Machine-learning estimates, not calculations

According to ML-predicted HSE06, the Cl_i-O_i pair in cubic In2O3 has a binding energy (positive if they attract) (Cl_i(+1) + O_i(+1) → Cl_i–O_i(+2)) of -0.16 eV.
According to ML-predicted HSE06, the As_Ga substitutional defect in the first coordination shell of F on the As sublattice in cubic GaAs has an association energy for As_Ga(+1) + F_As(+1) → As_Ga–F_As(+2) of 1.53 eV.
At the ML-HSE06 level, a nearest-neighbor pair of a Te atom occupying an O site and a Sc atom occupying a Hf site in monoclinic HfO2 shows a binding energy at E_F = the host's own trapped hole's level of 1.78 eV.
At the surrogate HSE06 level, Mo substituting for Zr next to Y at a Zr site in m-ZrO2 shows a complex binding energy for total charge 0 of 0.32 eV.
At the surrogate HSE06 level, a N_O substitution beside Cu on the Zr site in HfZrO4 (Pc) (an ordered alloy) shows an energy lowering upon pairing, Cu_Zr(-3) + N_O(-1) → Cu_Zr–N_O(-4) of -0.45 eV.
According to surrogate HSE06, a complex of a Sn_Al substitution and a beryllium atom at an interstitial site in wurtzite AlN has a neutral-state association energy of 1.14 eV.
At the ML-HSE06 level, a Na atom occupying a Hf site paired with a C interstitial in hafnon, HfSiO4 shows a binding energy (positive if they attract) (Fermi level at the conduction band's bottom) of -2.12 eV.
At the ML-HSE06 level, the nearest-neighbour pair of an empty N lattice site and the F interstitial in wurtzite GaN (P63mc) shows a Fermi-level-dependent binding energy at the valence band's top of 1.79 eV.
According to ML-estimated HSE06, the Cl_O-Na_Al complex in α-Al2O3 has a binding energy for all-neutral constituents of 8.37 eV.
According to estimated HSE06, the Ni_Zn-P_Zn pair in sphalerite ZnSe has a binding energy (positive if they attract) (Fermi level at the valence band's top) of 0.18 eV.
At the surrogate HSE06 level, a single La atom replacing Cd and the Be-on-Cd substitution side by side in sphalerite-type CdTe shows a binding energy (positive if they attract) (Fermi level at the conduction band's bottom) of 0.17 eV.
According to ML-HSE06, C at an interstitial site directly beside a single Ga atom replacing Si in alpha-quartz SiO2 has a binding energy for E_F pinned at the conduction band's bottom of -1.09 eV.
According to estimated HSE06, N on Ge's site next to interstitial F in diamond-cubic Ge (Fd-3m) has a complex binding energy, N_Ge(+1) + F_i(-1) → N_Ge–F_i(0) of 1.13 eV.
At the estimated HSE06 level, a nearest-neighbor pair of a H_i interstitial and Zr replacing a Be atom in bromellite (BeO) shows a Fermi-level-dependent binding energy at mid-gap of 2.16 eV.
According to ML-HSE06, the Ag_Si-Na_i complex in diamond cubic Si (Fd-3m) has a binding energy with pair and constituents neutral of 1.14 eV.
According to estimated HSE06, the vanadium interstitial neighboring tin replacing germanium in zinc-blende Si$_{0.5}$Ge$_{0.5}$ (ordered mixed crystal) has a binding energy E$_b$ for neutral defects (isolated defects minus complex) of 0.14 eV.
At the ML-HSE06 level, Nb in place of one Al atom beside Fe on the La site in rhombohedral LaAlO3 shows an energy released by the reaction Fe_La(-3) + Nb_Al(0) → Fe_La–Nb_Al(-3) of 0.66 eV.
According to ML-predicted HSE06, the nearest-neighbour configuration of one Au atom in place of a host C atom and substitutional Al on the C site in diamond (C) has a binding energy (attraction positive) for Al_C(+1) + Au_C(+1) → Al_C–Au_C(+2) of 4.11 eV.
At the estimated HSE06 level, the 1NN complex of Si at a site normally held by Ge with the Se-on-O substitution in quartz-type GeO2 shows a binding energy (positive if they attract) (Fermi level at mid-gap) of -0.29 eV.
At the ML-estimated HSE06 level, an empty Si lattice site next to the Zn-on-C substitution in 4H-SiC shows a binding energy of the pair in charge state +2 of 4.15 eV.
According to ML-predicted HSE06, Mg in place of one Si atom next to a Be atom at an interstitial site in β-Si3N4 has a defect-pair binding energy for Mg_Si(-2) + Be_i(+2) → Mg_Si–Be_i(0) of 3.4 eV.
At the ML-estimated HSE06 level, C on Zn's site next to interstitial Zn in wurtzite ZnO shows a binding energy of the +2 complex of 2.04 eV.
At the ML-predicted HSE06 level, a Ge_Ga substitution beside carbon at an indium site in In0.5Ga0.5As, with In and Ga in alternate (001) planes (the real alloy is mostly random) shows a binding energy, neutral complex from neutral partners of -0.15 eV.
At the estimated HSE06 level, a single C interstitial immediately neighbouring substitutional Zn on the Ti site in rutile TiO2 (P42/mnm) shows a pair binding energy (Zn_Ti(-2) + C_i(0) → Zn_Ti–C_i(-2)) of 0.43 eV.